Approximate values from a learned model for real and hypothetical materials:

| Crystal | Symmetry | System | Theory | Remark | Result |
|---|---|---|---|---|---|
| LaGe on InGaAs2(110) | - | - | ML-r²SCAN with HSE06 band edges | this method failed a lab check | n-type Schottky barrier height -0.17 eV |
| Ba3Ta2Se4O4 | R-3m, #166 | - | ML-r²SCANh | without LO-TO splitting | ω_max(Γ) 869 cm^-1 |
| KY(TeO3)Cl2 | P3m1, #156 | - | ML-r²SCAN and r²SCAN+rVV10 | - | static k value 7.8 |
| Zr5Ge3/β-Ga2O3(100) Schottky contact | - | - | ML-r²SCAN with HSE06 band edges | this method failed a lab check | n-type Schottky barrier height 0.15 eV |
| sodium manganese dioxide | C2/c, #15 | - | ML-DFT-r2SCAN | - | bulk modulus B_0 104 GPa |
| Cu2HgTiSe4 | I-42m, #121 | - | ML-DFT-r2SCAN | - | ΔE_f -0.57 eV per atom |
| NiGaO2 | P63/mmc | N on O's site | ML-r²SCAN with HSE06 band edges | further charges may be stable | (0/-) defect level above the top of the valence band 0.51 eV |
| Hf2Fe2CoCaAl2 | P-4m2, #115 | - | ML-DFT-r2SCAN | - | bulk modulus B_0 86 GPa |
| PtSi7O16 | C2, #5 | neutral O vacancy, O-rich | ML-DFT-r2SCAN | - | defect formation energy 2.82 eV |
| Sr2Y2Ru3S9F4 | R-3c, #167 | (0001) surface plane, from the bulk band edges | ML-DFT-HSE06 | - | E_vac − E_VBM 5.34 eV |
| ruthenium | P63/mmc, #194 | dilute Cu impurity | ML-DFT-r2SCAN | - | ΔH_sol (elemental solute reference) 0.90 eV |
| amorphous Ge29Ga5Te66 | - | - | ML-r²SCAN+D3 | a learned potential made the glass | formation energy 0.02 eV per atom |